Estimated by a model fitted to DFT

formula  theory  interface separation energy [J m-2]
Nb(100) [Im-3m]/Al(110) [Fm-3m] stack  estimated r2SCAN+rVV10  3.83
Cmcm ZrGe2(010) on P63/mmc NiAs(10-11)  estimated r2SCAN+rVV10  2.86
CoGa3(111) [P4_2/mnm]/SrSn2As2(0001) [R-3m] stack  estimated r2SCAN+rVV10  0.99
Cmcm Y3Ge4(001) on Im-3m Nb(110)  estimated r2SCAN+rVV10  3.03